Machine-learning estimates, not calculations

At the ML-r2SCAN+rVV10 level, NdPt2(110) deposited on YB12(100) shows a work of separation of 3.36 J m⁻².
According to ML-r2SCAN+rVV10, Fe3Al(110) deposited on ZrSi2(021) has a work of separation of 3.18 J m⁻².
According to ML-r2SCAN+rVV10, Ama2 Sr2GeSe4(010) on I-42m Cu2ZnGeS4(110) has a work of separation of 0.96 J m⁻².
At the ML-r2SCAN+rVV10 level, Pm-3m BaMoO3(100) on I4mm BaSrTi2O6(110) [perovskite (100)] (remark: this method failed a lab check: work of separation) shows a work of separation of 2.9 J m⁻².
According to ML-r2SCAN+rVV10, cubic CdSe(100) deposited on CoO(100) has a work of separation of 0.9 J m⁻².
According to ML-r2SCAN+rVV10, Pt2Si(112) deposited on FePt(001) has a work of separation of 4 J m⁻².
According to ML-r2SCAN+rVV10, YCu5(0001) deposited on Ba3P2O8(0001) (remark: this method failed a lab check: work of separation) has a work of separation of 0.73 J m⁻².
At the ML-r2SCAN+rVV10 level, P212121 BaSiO3(001) on Fm-3m NaI(100) shows a work of separation of 0.48 J m⁻².
According to ML-r2SCAN+rVV10, YAg(111) deposited on cubic La(100) has a work of separation of 1.89 J m⁻².
According to ML-r2SCAN+rVV10, TmIn3(110) deposited on HfSi2(010) has a work of separation of 2.27 J m⁻².
According to ML-r2SCAN+rVV10, NbP(001) deposited on Ba3As14(010) (remark: this method failed a lab check: work of separation) has a work of separation of 2.15 J m⁻².
At the ML-r2SCAN+rVV10 level, ErAs(100) deposited on MoSe2(0001) (remark: this method failed a lab check: work of separation) shows a work of separation of 0.51 J m⁻².
According to ML-r2SCAN+rVV10, Pd-ended PdCoO2(0001) (delafossite type) covered by Mg(0001) (remark: this method has passed no lab check, and failed one on pairs that react) has a work of separation of 3.84 J m⁻².
At the ML-r2SCAN+rVV10 level, Nb3Au(110) deposited on Sb(0001) shows a work of separation of 2.72 J m⁻².
At the ML-r2SCAN+rVV10 level, ZrRh3(100) deposited on BaCeO3(010) (remark: this method failed a lab check: work of separation) shows a work of separation of 1.84 J m⁻².
At the ML-r2SCAN+rVV10 level, NaNO3(10-11) deposited on ZnAs(001) shows a work of separation of 0.25 J m⁻².
At the ML-r2SCAN+rVV10 level, TiC(100) deposited on BaSe(100) (remark: this method failed a lab check: work of separation) shows a work of separation of 0.52 J m⁻².
According to ML-r2SCAN+rVV10, P4/nmm BaHCl(001) on R3m Ga3PO7(11-20) has a work of separation of 1.3 J m⁻².
At the ML-r2SCAN+rVV10 level, Pnma SrHfO3(010) on I-4 ZnIn2Se4(100) shows a work of separation of 0.39 J m⁻².
According to ML-r2SCAN+rVV10, FePd(101) deposited on LaRh2(110) has a work of separation of 3.17 J m⁻².
At the ML-r2SCAN+rVV10 level, Fm-3m NiSi2(110) on Fd-3m Ca2Nb2O7(110) (remark: this method failed a lab check: work of separation) shows a work of separation of 0.82 J m⁻².
According to ML-r2SCAN+rVV10, YGe(001) deposited on Re(10-10) has a work of separation of 3.05 J m⁻².
According to ML-r2SCAN+rVV10, ScGe(010) deposited on WTe2(001) has a work of separation of 0.95 J m⁻².
At the ML-r2SCAN+rVV10 level, Nb3Se4(10-10) deposited on Li(110) shows a work of separation of 1.65 J m⁻².